These calculated values have been blurred a little, so none is exact

* 4H-SiC, V_{Si}–O_{i} pair: approximate hybrid DFT (HSE06) (remark: v_Si–O_i(0) can rearrange into a lower defect; v_Si–O_i can rearrange into a lower defect; v_Si can rearrange into a lower defect) binding energy E_b (V_{Si}^{0} + O_{i}^{0} ⇌ (V_{Si}–O_{i})^{0}, energy cost of separating the pair) 3.52 eV
* wurtzite GaN (P6_3mc, #186), As_{N}–Ga_{i} pair: approximate hybrid DFT (HSE06) binding energy E_b (As_{N}^{0} + Ga_{i}^{+1} ⇌ (As_{N}–Ga_{i})^{+1}, energy cost of separating the pair) 0.72 eV
* c-Si, B_{Si}–Na_{i} pair: approximate hybrid DFT (HSE06) binding energy E_b (B_{Si}^{-1} + Na_{i}^{+1} ⇌ (B_{Si}–Na_{i})^{0}, energy cost of separating the pair) 0.15 eV
* m-HfO2, Nb_{Hf}–Sn_{Hf} pair: approximate hybrid DFT (HSE06) binding energy E_b (Nb_{Hf}^{+1} + Sn_{Hf}^{0} ⇌ (Nb_{Hf}–Sn_{Hf})^{+1}, energy cost of separating the pair) 0.36 eV